Property summary for R-3c Cd3CoSmO6: ML-estimated unit-cell parameter c, 12.76 Å.
Property summary for R$\bar{3}$c Na$_{2.94}$Li$_{0.06}$Nd$_{14}$Ru$_{6}$O$_{36}$: ML-estimated unit-cell parameter c, 7.16 Å.
Property summary for P4/nmm KFeBi: ML-estimated unit-cell parameter c, 16.40 Å.